Surrogate-model predictions

ML-r²SCAN+rVV10 gives cubic ScAl3 (111) deposited on trigonal SrMg2N2 (0001) (remark: this method failed a lab check: work of separation) a W_sep of 1.2 J/m^2.
ML-r²SCAN+rVV10 predicts that FeB-type TiB (101) deposited on cubic KCl (100) (remark: this method failed a lab check: work of separation) has a W_sep of 0.6 J/m^2.
ML-r²SCAN+rVV10 gives orthorhombic GdScO3 (110) deposited on trigonal SiO2 (10-10) a W_sep of 2.48 J/m^2.
ML-r²SCAN+rVV10 gives orthorhombic Pd3Te2 (010) deposited on B2 TlCl (100) (remark: this method failed a lab check: work of separation) a W_sep of 0.69 J/m^2.
ML-r²SCAN+rVV10 predicts that the MgF2 (101)–Pd (111) interface (remark: this method failed a lab check: a work of adhesion's change between two substrates) has a W_sep of 0.61 J/m^2.
ML-r²SCAN+rVV10 predicts that face-centered cubic Au (111) deposited on monoclinic HfZrO4 (102) [ferroelectric hafnia (210)] (remark: this method failed a lab check: work of separation) has a W_sep of 0.86 J/m^2.
ML-r²SCAN+rVV10 predicts that R-3m Sb(0001) on I4/mmm TiAl3(001) has a W_sep of 1.7 J/m^2.
ML-r²SCAN+rVV10 gives Im-3m Mo(100) on Fm-3m NaI(100) (remark: this method failed a lab check: work of separation) a W_sep of 0.8 J/m^2.